K3LiAg4F8 (C2/m) was studied in ML-r2SCAN + spin-orbit coupling, where its CB spin-splitting coefficient α equals 0.000 eV Å. Ba2 O17 P6 (P2₁/c) was studied in ML-r2SCAN + spin-orbit coupling, where its CB spin-splitting coefficient α equals 0.000 eV Å. Within ML-r2SCAN + spin-orbit coupling, O4 Rb1 Sb1 Ti1 (P2₁/m) is found to have a CB spin-splitting coefficient α of 0.000 eV Å. Pb₃(AsO₄)₂ (lead orthoarsenate) (P1̄) was studied in ML-r2SCAN + spin-orbit coupling, where its CB spin-splitting coefficient α equals 0.000 eV Å.